Estimates from a network trained on simulations for materials that may not exist (not first-principles results):

compound, space group, functional, predicted Eg [eV]
Na3AuO3, P42/mnm, ML-r2SCAN+rVV10, 2.18
Sr₂CaIn₄Ga₂Bi₆, R3̄m, ML-r2SCAN+rVV10, 0.00
Fe4Be3Ge2, R-3m, ML-PBEsol, 0.00
Cs₂BiCl₅·4H₂O, C2/c, ML-r2SCAN+U, 4.55